Estimated by a model fitted to DFT

Formula  Space group  Case  Method  Remark  Result
orthorhombic Si2N2O  -  Ca-on-Si substitution adjacent to Sr at a site normally held by Si  surrogate HSE06  shallow levels aren't counted  ε(-2/-3) − E_V 3.36 eV
cubic Y2O3  Ia-3  single O vacancy with the Co_i defect as its nearest neighbour  ML-predicted HSE06  shallow levels aren't counted  location of ε(+2/+1) above the valence band edge 3.49 eV
monoclinic HfO2  -  Ti_Hf-W_Hf complex  ML-estimated HSE06  shallow levels aren't counted  -2/-3 charge-state transition energy above the VBM 5.55 eV
β-Si3N4  -  C on Si's site next to interstitial Na  estimated HSE06  shallow levels aren't counted  thermodynamic charge transition level (0/-1) from the valence band 3.27 eV
α-quartz SiO2  P3221  V_O-Si_i pair  ML-predicted HSE06  shallow levels aren't counted  transition level above valence band (-1/-2) 7.59 eV
4H-SiC  -  nearest-neighbour pair of Sc at a site normally held by C and a vacancy on the C sublattice  ML-predicted HSE06  shallow levels aren't counted  transition level above valence band (+2/+1) 0.93 eV
β-Ga2O3  -  nearest-neighbour configuration of Mo occupying one Ga site and Li occupying one Ga site  estimated HSE06  shallow levels aren't counted  ε(0/-1) above the valence band maximum 2.91 eV
diamond  -  nearest-neighbour configuration of substitutional Ti on the C site and an interstitial Cl atom  ML-HSE06  shallow levels aren't counted  thermodynamic +1/0 level above the valence band 2.87 eV
hexagonal La2O3  -  Li_i defect and Sn substituting for La side by side  surrogate HSE06  shallow levels aren't counted  ε(-2/-3) − E_V 5.23 eV
cubic BN  -  Li_i interstitial beside Ni replacing a B atom  ML-predicted HSE06  shallow levels aren't counted  energy of the +1/0 transition above the valence band top 0.85 eV
wurtzite AlN  P63mc  single Se atom replacing N and the Be interstitial side by side  ML-predicted HSE06  shallow levels aren't counted  transition level above valence band (+1/0) 5.13 eV
zinc-blende GaSb  F-43m  nitrogen replacing an antimony atom paired with tellurium on the antimony site  surrogate HSE06  shallow levels aren't counted  thermodynamic +1/-1 level above the valence band 0.72 eV
silicon  -  extra Co atom between lattice sites immediately neighbouring Ba substituting for Si  estimated HSE06  shallow levels aren't counted  (0/-1) level measured from the valence band maximum 0.83 eV
wurtzite GaN  -  Fe replacing a Ga atom next to an Y_Ga substitution  ML-predicted HSE06  shallow levels aren't counted  transition level above valence band (0/-1) 2.7 eV
zinc-blende GaAs  -  nearest-neighbour configuration of the Sb-on-Ga substitution and Ga occupying one As site  ML-predicted HSE06  shallow levels aren't counted  thermodynamic charge transition level (+1/0) from the valence band 0.12 eV
monoclinic ZrO2  -  S on the O sublattice immediately neighbouring an interstitial O atom  ML-HSE06  shallow levels aren't counted  0/-2 level relative to the VBM 3.01 eV